# Output of a DFT surrogate (not first-principles results)

Formula & Space group & System & Functional & Result \\
\hline
Li3CaC4 & Pm & - & ML-r²SCAN & elastic constant C44 34.6 GPa \\
Fr₃K₅Rb₂Sb₄Au₂ & P1̄ & - & ML-r2SCAN+rVV10 & elastic constant C12 11 GPa \\
niobium diarsenide (201̄) on zinc silicon nitride (010) & - & - & ML-r2SCAN+rVV10 & shortest interatomic distance across the interface 1.98 Å \\
Ga₃Cu₂TeS₄ & Cm & 300 K & ML-r2SCAN+rVV10 & frequency ω at which the normalized cumulative κL reaches 50% 37.3 1/cm \\
AlZr₄N₃ & P6₃/mmc & - & ML-r²SCAN & bandgap calculated with spin–orbit coupling (SOC) 0.01 eV \\
Ti₃Mn₂V₃O₁₆ & R3m & - & ML-PBEsol+U & (k_t²)_max 1.35 % \\
YNi2Cu10 & Fmmm & - & ML-r²SCAN & volume-normalized absorption cross section of a small nanosphere in water (400–700 nm) 17.6 μm²/μm³ \\
Ta₅Au₂Cu & I4/mcm & - & ML-r²SCAN & Re εr at 633 nm wavelength -2.5 \\
rhombohedral germanium telluride (112̄0)/silver zinc tin sulfide (110), coincidence cell 2 & - & - & ML-r2SCAN+rVV10 with HSE06 band edges & conduction band offset ΔEc (positive if lower in the substrate) 0.37 eV \\
Ag₂HgSnS₄ & Pc & - & ML-r2SCAN+rVV10 shifted to the HSE06 gap & direct optical absorption coefficient α at λ = 589 nm 7.7 per μm \\
Y₂Ni₄ZnPd₃ & P4̄m2 & - & ML-r²SCAN & Fermi-level density of states 0.660 per eV per atom \\
Co₃Cu₆Si₂Pt₂ & C2 & - & ML-r²SCAN & imaginary part of the interband dielectric function at 0.5 eV 75 \\